{"formula": "TbNi2In3", "sg": "P6/mmm", "case": "(10-10) face", "xc": "ML-RPBE", "ΔE_ads(CO) at the RPBE level [eV]": -1.34}
{"formula": "BaAgAsF", "sg": "P4/nmm", "case": "(001) face", "xc": "ML-RPBE", "C adsorption energy (RPBE) [eV]": 4.32}